Estimates from a network trained on simulations:

With ML-r²SCAN+U and HSE06, we obtain for Cr2Fe7C6S4O21 in C2/c a static dielectric constant of 7.3.